| Crystal | Symmetry | System | Theory | Remark | Result |
|---|---|---|---|---|---|
| ZrTi2Sn9 | Fdd2 | - | ML-r²SCAN | - | ω_p 3.29 eV |
| OsGe | P213 | (100) surface | ML-RPBE | - | ΔE_CO* (RPBE) -1.99 eV |
| CIrF6 | C2/m | - | ML-r²SCAN | - | hole effective mass m_h* 11.0 mₑ |
| LiGeTe2 | P-1 | neutral Te vacancy, Te-rich | ML-r2SCAN+rVV10 | - | formation energy E_f 0.73 eV |
| Ti11Sn12Pd12W16 | P6/m | - | ML-r²SCAN | - | formation enthalpy -0.26 eV/atom |
| LaGa2In3Te6 | I41md | - | ML-HSE | - | estimated E_gap 0.24 eV |
| monoclinic HfS3 (001)/scheelite CaWO4 (001) heterointerface | - | - | ML-r2SCAN+rVV10 with HSE06 band edges | - | valence band lineup (HfS3 measured from CaWO4) 1.82 eV |
| BaPdIn | P-62m | - | ML-r²SCAN | - | formation enthalpy -0.64 eV/atom |
| cubic CsAu (110) covered by C40 NbGe2 (0001) | - | - | ML-r2SCAN+rVV10 with HSE06 band edges | this method failed a lab check | Φ_Bn 0.00 eV |
| Be3AsN | C2/m | - | ML-r²SCAN | - | static dielectric constant 15.3 |
| Ra2Ga4SiS7 | Pnnm | temperature: 300 | ML-r²SCAN | - | isotopically pure average lattice thermal conductivity at 300 K (r2SCAN, BTE) 1.63 W/m-K |
| amorphous Si25.2Al9.8O65 | - | - | ML-r²SCAN | a learned potential made the glass | dielectric constant κ (static) 4.54 |